{"formula": "MoSeS", "sg": "P6̄m2, No. 187", "case": "S–Se antisite pair, charge: 0", "xc": "ML-r2SCAN+rVV10", "energy to exchange two nearby atoms [eV]": -0.16}
{"formula": "Hg₃Cd₃Na₃Se₄O₆", "sg": "R3m, No. 160", "case": "Cd–Hg antisite pair, charge: 0", "xc": "ML-r2SCAN+rVV10", "energy to exchange two nearby atoms [eV]": -0.10}
{"formula": "Ag2CdSnSe3S", "sg": "Cm", "case": "Se and Ag on each other's sites, charge: 0", "xc": "ML-r2SCAN+rVV10", "energy to exchange two nearby atoms [eV]": 1.82}
{"formula": "MoSi₂", "sg": "I4/mmm, No. 139", "case": "Si–Mo antisite pair, charge: 0", "xc": "ML-DFT-r2SCAN", "energy to exchange two nearby atoms [eV]": 6.06}